Machine-learning estimates, not calculations

estimated r2SCAN+rVV10 predicts that a Gd3BiO3(001)/MgBr2(0001) junction has an interface separation energy of 0.38 J/m².